Machine-learning estimates for possibly hypothetical materials:

| formula | space group | theory | reflectance (550 nm) [%] |
|---|---|---|---|
| Sc4RhGa12 | Im-3m | ML-r2SCAN | 56.9 |
| TiGa2Sb4Pd4Pt21 | Pm | ML-r2SCAN | 62.0 |
| TcAlC2 | P6_3/mmc | ML-r2SCAN | 42.6 |
| La6Co2Ti | R3m | ML-r2SCAN | 61.8 |
| YPd2CuFe2 | P-3m1 | ML-r2SCAN | 56.2 |
| Na26Li2ScZnSnRu | I4/mmm | ML-r2SCAN | 78.4 |
| CaPd2Sn2 | P4/nmm | ML-r2SCAN | 67.4 |
| Y4AlGa | C2/c | ML-r2SCAN | 49.4 |
| Ag4Pd2Ga3 | C2/m | ML-r2SCAN | 64.8 |
| Ta4Nb5Mo | R-3c | ML-r2SCAN | 51.6 |
| Y5Ga | Amm2 | ML-r2SCAN | 53.4 |
| La4Tc2Zn3 | P2/m | ML-r2SCAN | 59.4 |
| Zn2PdC | Cmcm | ML-r2SCAN | 50.5 |
| Mg4Pd12Ag | Im-3m | ML-r2SCAN | 58.5 |
| CsTe2S | Cmcm | ML-r2SCAN+rVV10 | 43.1 |
| V5GaAl2 | I4/mmm | ML-r2SCAN | 55.1 |